Estimated by a model fitted to DFT

[ML-estimated r2SCAN+rVV10] P63/mmc AuSn(0001) on Fd-3m HfMo2(100): work of separation = 3.82 J/m²
[ML-estimated r2SCAN+rVV10] Cmcm Y3Ge4(001) on P-62m CaP(10-10) (remark: this method failed a lab check: work of separation): work of separation = 1.33 J/m²
[ML-estimated r2SCAN+rVV10] tetragonal Ti5Te4(100)/rhombohedral NdAlO3(11-20) stack (remark: this method failed a lab check: work of separation): work of separation = 0.69 J/m²
[ML-estimated r2SCAN+rVV10] P-6m2 ZrTe(10-11) on Fm-3m Co(111): work of separation = 3.07 J/m²
[ML-estimated r2SCAN+rVV10] CsCl-type PrHg(111)/α-B6O(0001) stack (remark: this method failed a lab check: work of separation): work of separation = 3.27 J/m²
[ML-estimated r2SCAN+rVV10] cubic RbCl(100)/cubic RuSi(100) stack: work of separation = 0.76 J/m²
[ML-estimated r2SCAN+rVV10] R-3c LaCuO3(01-12) on I4/mcm W2B(001): work of separation = 6.47 J/m²
[ML-estimated r2SCAN+rVV10] α-CdP2(100)/tetragonal GeO2(100) stack: work of separation = 0.41 J/m²